Q: What does ML-HSE06+SOC give for the AlSb0.125P0.875/Al0.625In0.375P interface, coherently strained to (001)-oriented AlAs0.375P0.625 (remark: this method failed a lab check)?
A: The electron barrier from the first layer into the second is 0.22 eV.